Machine-learning estimates, not calculations

hexagonal La(0001) on top of hexagonal Tb(0001) by ML-estimated r2SCAN+rVV10 -> work of separation 1.94 J/m²
Fm-3m Ni(100) on I41/a CaWO4(001) by ML-estimated r2SCAN+rVV10 (remark: this method failed a lab check: work of separation) -> work of separation 1.21 J/m²
trigonal BaMg2As2(0001) on top of cubic NaCl(110) by ML-estimated r2SCAN+rVV10 -> work of separation 0.47 J/m²
cubic TmAu(110) on top of face-centered cubic Rh(111) by ML-estimated r2SCAN+rVV10 -> work of separation 3.98 J/m²
tetragonal Mo5Si3(100) on top of monoclinic Sc2Si2O7(010) by ML-estimated r2SCAN+rVV10 (remark: this method failed a lab check: work of separation) -> work of separation 1.87 J/m²
trigonal CaI2(0001) on top of cubic AlP(111)B by ML-estimated r2SCAN+rVV10 -> work of separation 0.19 J/m²
γ-KNO3(11-20) on top of trigonal CaMg2As2(10-11) by ML-estimated r2SCAN+rVV10 -> work of separation 0.49 J/m²
Sr(001) on K-ended KMgF3(001) (cubic perovskite structure) by ML-estimated r2SCAN+rVV10 (remark: this method failed a lab check: a work of adhesion's change between two substrates) -> work of separation 0.2 J/m²
cubic TiRu(111) on top of tetragonal KInTe2(100) by ML-estimated r2SCAN+rVV10 (remark: this method failed a lab check: work of separation) -> work of separation 2.38 J/m²
tetragonal InGaAs2(001) [zincblende (100)] on top of spinel ZnCr2O4(100) by ML-estimated r2SCAN+rVV10 -> work of separation 1.61 J/m²
P4/mmm TaRu(101) on Pbca ZnAs(010) by ML-estimated r2SCAN+rVV10 (remark: this method failed a lab check: work of separation) -> work of separation 2.58 J/m²
orthorhombic RuSb2(010) on top of hexagonal AlN(10-10) by ML-estimated r2SCAN+rVV10 -> work of separation 1.29 J/m²